Q: What does ML-HSE06 with spin–orbit coupling give for the Al₀.₃₁₂₅Ga₀.₆₈₇₅As/Al₀.₀₆₂₅Ga₀.₉₃₇₅As₀.₈₁₂₅P₀.₁₈₇₅ heterojunction, coherently strained to (110)-oriented GaAs (remark: this method failed a lab check)?
A: The conduction-band edge of the second layer above that of the first layer is -0.15 eV.

Task: estimate the ML-HSE06 with spin–orbit coupling result for the InAs/In₀.₁₂₅Al₀.₈₇₅As₀.₁₈₇₅Sb₀.₈₁₂₅ heterojunction, coherently strained to (110)-oriented InP (remark: this method failed a lab check).
Answer: conduction-band edge of the second layer above that of the first layer 0.85 eV

Task: estimate the ML-HSE06 with spin–orbit coupling result for the AlAs₀.₀₆₂₅P₀.₉₃₇₅/In₀.₂₅Al₀.₇₅As₀.₃₇₅P₀.₆₂₅ heterojunction, coherently strained to (001)-oriented GaAs (remark: this method failed a lab check).
Answer: conduction-band edge of the second layer above that of the first layer 0.35 eV

Q: What does ML-HSE06 with spin–orbit coupling give for the GaAs₀.₅Sb₀.₅/In₀.₈₇₅Ga₀.₁₂₅As₀.₅₆₂₅P₀.₄₃₇₅ heterojunction, coherently strained to (110)-oriented InP (remark: this method failed a lab check)?
A: The conduction-band edge of the second layer above that of the first layer is -0.37 eV.

Q: What does ML-HSE06 with spin–orbit coupling give for the In₀.₀₆₂₅Al₀.₉₃₇₅As₀.₃₁₂₅Sb₀.₆₈₇₅/In₀.₅Ga₀.₅As₀.₇₅Sb₀.₂₅ heterojunction, coherently strained to (001)-oriented InP (remark: this method failed a lab check)?
A: The conduction-band edge of the second layer above that of the first layer is -0.79 eV.

Task: estimate the ML-HSE06 with spin–orbit coupling result for the In₀.₅₆₂₅Al₀.₁₈₇₅Ga₀.₂₅As/In₀.₅Ga₀.₅As heterojunction, coherently strained to (001)-oriented GaAs₀.₁₂₅Sb₀.₈₇₅ (remark: this method failed a lab check).
Answer: conduction-band edge of the second layer above that of the first layer -0.15 eV

Q: What does ML-HSE06 with spin–orbit coupling give for the In₀.₃₇₅Ga₀.₆₂₅As/Al₀.₃₇₅Ga₀.₆₂₅As heterojunction, coherently strained to (001)-oriented AlP₀.₅Sb₀.₅ (remark: this method failed a lab check)?
A: The conduction-band edge of the second layer above that of the first layer is 0.57 eV.

Q: What does ML-HSE06 with spin–orbit coupling give for the Al₀.₁₈₇₅Ga₀.₈₁₂₅P/Al₀.₃₇₅Ga₀.₆₂₅As₀.₇₅P₀.₂₅ heterojunction, coherently strained to (001)-oriented In₀.₁₂₅Ga₀.₈₇₅As (remark: this method failed a lab check)?
A: The conduction-band edge of the second layer above that of the first layer is 0.31 eV.

Task: estimate the ML-HSE06 with spin–orbit coupling result for the InAs/Al₀.₈₇₅Ga₀.₁₂₅Sb heterojunction, coherently strained to (001)-oriented Al₀.₅₆₂₅Ga₀.₄₃₇₅Sb (remark: this method failed a lab check).
Answer: conduction-band edge of the second layer above that of the first layer 1.43 eV

Q: What does ML-HSE06 with spin–orbit coupling give for the Si₀.₇₈₁₂₅Ge₀.₂₁₈₇₅/Si₀.₁₂₅Ge₀.₈₇₅ heterojunction, coherently strained to (110)-oriented Si₀.₇₅Ge₀.₂₅ (remark: this method failed a lab check)?
A: The conduction-band edge of the second layer above that of the first layer is 0.19 eV.

Task: estimate the ML-HSE06 with spin–orbit coupling result for the In₀.₃₁₂₅Al₀.₁₂₅Ga₀.₅₆₂₅N/Al₀.₅Ga₀.₅N heterojunction, coherently strained to (0001)-oriented GaN (remark: this method failed a lab check).
Answer: conduction-band edge of the second layer above that of the first layer 1.28 eV

Task: estimate the ML-HSE06 with spin–orbit coupling result for Mg0.1875Zn0.8125O/In0.125Al0.8125Ga0.0625N on ZnO(10−10) (remark: this method failed a lab check).
Answer: conduction-band edge of the second layer above that of the first layer 0.59 eV

Q: What does ML-HSE06 with spin–orbit coupling give for the ZnTe/In₀.₁₂₅Al₀.₀₆₂₅Ga₀.₈₁₂₅As heterojunction, coherently strained to (001)-oriented Al₀.₆₂₅Ga₀.₃₇₅P (remark: this method failed a lab check)?
A: The conduction-band edge of the second layer above that of the first layer is -0.32 eV.

Task: estimate the ML-HSE06 with spin–orbit coupling result for the Si₀.₁₅₆₂₅Ge₀.₈₄₃₇₅/AlAs₀.₁₂₅P₀.₈₇₅ heterojunction, coherently strained to (110)-oriented AlP (remark: this method failed a lab check).
Answer: conduction-band edge of the second layer above that of the first layer -0.17 eV

Q: What does ML-HSE06 with spin–orbit coupling give for In0.375Ga0.625P/In0.3125Al0.6875P on AlP(110) (remark: this method failed a lab check)?
A: The conduction-band edge of the second layer above that of the first layer is -0.30 eV.

Task: estimate the ML-HSE06 with spin–orbit coupling result for the In₀.₂₅Ga₀.₇₅Sb/GaAs₀.₁₈₇₅Sb₀.₈₁₂₅ heterojunction, coherently strained to (001)-oriented GaSb (remark: this method failed a lab check).
Answer: conduction-band edge of the second layer above that of the first layer -0.13 eV

Q: What does ML-HSE06 with spin–orbit coupling give for the In₀.₁₈₇₅Al₀.₈₁₂₅Sb/In₀.₈₇₅Ga₀.₁₂₅As heterojunction, coherently strained to (001)-oriented InAs (remark: this method failed a lab check)?
A: The conduction-band edge of the second layer above that of the first layer is -1.35 eV.

Q: What does ML-HSE06 with spin–orbit coupling give for the AlAs₀.₅₆₂₅P₀.₄₃₇₅/CdS heterojunction, coherently strained to (001)-oriented GaAs (remark: this method failed a lab check)?
A: The conduction-band edge of the second layer above that of the first layer is -0.69 eV.

Task: estimate the ML-HSE06 with spin–orbit coupling result for the Al₀.₈₁₂₅Ga₀.₁₈₇₅N/In₀.₂₅Al₀.₆₂₅Ga₀.₁₂₅N heterojunction, coherently strained to (0001)-oriented In₀.₁₂₅Al₀.₈₇₅N (remark: this method failed a lab check).
Answer: conduction-band edge of the second layer above that of the first layer -1.10 eV

Task: estimate the ML-HSE06 with spin–orbit coupling result for the Al₀.₇₅Ga₀.₂₅Sb/In₀.₀₆₂₅Al₀.₈₇₅Ga₀.₀₆₂₅As heterojunction, coherently strained to (001)-oriented GaSb (remark: this method failed a lab check).
Answer: conduction-band edge of the second layer above that of the first layer -0.60 eV

Q: What does ML-HSE06 with spin–orbit coupling give for the In₀.₄₃₇₅Al₀.₅₆₂₅As/In₀.₇₅Al₀.₂₅As₀.₅P₀.₅ heterojunction, coherently strained to (110)-oriented InP (remark: this method failed a lab check)?
A: The conduction-band edge of the second layer above that of the first layer is -0.18 eV.

Task: estimate the ML-HSE06 with spin–orbit coupling result for the In₀.₁₈₇₅Al₀.₃₁₂₅Ga₀.₅As/In₀.₁₂₅Al₀.₈₁₂₅Ga₀.₀₆₂₅As₀.₅₆₂₅Sb₀.₄₃₇₅ heterojunction, coherently strained to (001)-oriented InP (remark: this method failed a lab check).
Answer: conduction-band edge of the second layer above that of the first layer 0.52 eV

Q: What does ML-HSE06 with spin–orbit coupling give for Si0.46875Ge0.53125/Si0.71875Ge0.28125 on In0.25Ga0.75As(110) (remark: this method failed a lab check)?
A: The conduction-band edge of the second layer above that of the first layer is -0.09 eV.

Q: What does ML-HSE06 with spin–orbit coupling give for the In₀.₅₆₂₅Ga₀.₄₃₇₅As/MgTe heterojunction, coherently strained to (110)-oriented GaAs (remark: this method failed a lab check)?
A: The conduction-band edge of the second layer above that of the first layer is 0.64 eV.

Q: What does ML-HSE06 with spin–orbit coupling give for the Zn₀.₆₈₇₅Cd₀.₃₁₂₅S₀.₈₁₂₅Se₀.₁₈₇₅/Al₀.₀₆₂₅Ga₀.₉₃₇₅As₀.₈₇₅P₀.₁₂₅ heterojunction, coherently strained to (110)-oriented Ge (remark: this method failed a lab check)?
A: The conduction-band edge of the second layer above that of the first layer is 0.29 eV.

Q: What does ML-HSE06 with spin–orbit coupling give for the In₀.₁₈₇₅Ga₀.₈₁₂₅As/GaAs₀.₈₁₂₅P₀.₁₈₇₅ heterojunction, coherently strained to (001)-oriented AlAs₀.₅₆₂₅P₀.₄₃₇₅ (remark: this method failed a lab check)?
A: The conduction-band edge of the second layer above that of the first layer is 0.32 eV.

Task: estimate the ML-HSE06 with spin–orbit coupling result for Zn0.6875Cd0.3125Se/Hg0.3125Zn0.5625Mg0.125S0.3125Se0.6875 on Zn0.75Cd0.25Se(001) (remark: this method failed a lab check).
Answer: conduction-band edge of the second layer above that of the first layer -0.38 eV

Q: What does ML-HSE06 with spin–orbit coupling give for GaP/ZnSe on Hg0.3125Mg0.6875S(001) (remark: this method failed a lab check)?
A: The conduction-band edge of the second layer above that of the first layer is 0.05 eV.

Q: What does ML-HSE06 with spin–orbit coupling give for the In₀.₁₈₇₅Al₀.₈₁₂₅Sb/InAs₀.₁₂₅P₀.₈₇₅ heterojunction, coherently strained to (110)-oriented GaSb (remark: this method failed a lab check)?
A: The conduction-band edge of the second layer above that of the first layer is -1.10 eV.

Q: What does ML-HSE06 with spin–orbit coupling give for the In₀.₀₆₂₅Al₀.₁₂₅Ga₀.₈₁₂₅N/Al₀.₈₇₅Ga₀.₁₂₅N heterojunction, coherently strained to (0001)-oriented GaN (remark: this method failed a lab check)?
A: The conduction-band edge of the second layer above that of the first layer is 1.17 eV.

Q: What does ML-HSE06 with spin–orbit coupling give for In0.3125Ga0.6875As0.0625Sb0.9375/In0.0625Al0.9375As0.0625P0.1875Sb0.75 on InAs(001) (remark: this method failed a lab check)?
A: The conduction-band edge of the second layer above that of the first layer is 0.38 eV.

Q: What does ML-HSE06 with spin–orbit coupling give for the In₀.₄₃₇₅Ga₀.₅₆₂₅As/In₀.₆₂₅Al₀.₁₈₇₅Ga₀.₁₈₇₅As₀.₄₃₇₅Sb₀.₅₆₂₅ heterojunction, coherently strained to (001)-oriented InAs₀.₅₆₂₅P₀.₄₃₇₅ (remark: this method failed a lab check)?
A: The conduction-band edge of the second layer above that of the first layer is 0.47 eV.